Surrogate-model predictions

At the surrogate r2SCAN+rVV10 level, the Ca(111)–CrB-type YSi(111) interface (remark: this method has passed no lab check, and failed one on pairs that react) shows a separation work of 1.44 J m⁻². At the surrogate r2SCAN+rVV10 level, RbHoS2(10-14) [R-3m] covered by TiSi2(010) [Cmcm] (remark: this method failed a lab check: work of separation) shows an ideal work of separation (W_sep) of 1.16 J m⁻². According to surrogate r2SCAN+rVV10, P-3m1 Co2AlSi2(0001) on P42/mnm MnF2(110) (remark: this method failed a lab check: work of separation) has an ideal work of separation (W_sep) of 0.78 J m⁻². According to surrogate r2SCAN+rVV10, Zr(0001) on BaO-ended BaSnO3(001) (cubic perovskite structure) (remark: this method failed a lab check: a work of adhesion's change between two substrates) has a separation work of 1.56 J m⁻². At the surrogate r2SCAN+rVV10 level, YCu5(10-10) [P6/mmm] covered by Ti2Se(010) [Pnnm] shows an ideal work of separation (W_sep) of 2.39 J m⁻². According to surrogate r2SCAN+rVV10, BaAl2O4(0001) [P6322] covered by ScAl3(111) [Pm-3m] (remark: this method failed a lab check: work of separation) has an ideal work of separation (W_sep) of 1.61 J m⁻². At the surrogate r2SCAN+rVV10 level, CuRhO2(10-11) [R-3m] covered by Li3N(11-20) [P6/mmm] shows an ideal work of separation (W_sep) of 2.54 J m⁻². According to surrogate r2SCAN+rVV10, P63/mmc PtSn(10-11) on I4/m Ti4O5(100) has an ideal work of separation (W_sep) of 2.88 J m⁻². According to surrogate r2SCAN+rVV10, Ga2AsP(001) [P-4m2] [zincblende (100)] covered by Si(110) [Fd-3m] has an ideal work of separation (W_sep) of 1.92 J m⁻². According to surrogate r2SCAN+rVV10, Si3Ge(110) [P-4m2] [diamond structure (100)] covered by PtIn2(111) [Fm-3m] (remark: this method failed a lab check: work of separation) has an ideal work of separation (W_sep) of 1.76 J m⁻². According to surrogate r2SCAN+rVV10, Fm-3m Ni(100) on I4/mcm BaTe2(101) (remark: this method failed a lab check: work of separation) has an ideal work of separation (W_sep) of 2.16 J m⁻². According to surrogate r2SCAN+rVV10, CdSe(0001)B [P63mc] covered by SmRh(111) [Pm-3m] (remark: this method failed a lab check: work of separation) has an ideal work of separation (W_sep) of 2.02 J m⁻².